Output of a DFT surrogate for materials that may not exist.

When HfGa$_{2}$Sn$_{2}$F$_{12}$ (#69) (temperature: 300 K) is calculated with ML-r2SCAN, the median free path (heat carriers) is 3.02 nm.
When EuB2O4Cl (P4/mmm) (at 300 K) is calculated with ML-r2SCAN, the median free path (heat carriers) is 6.9 nm.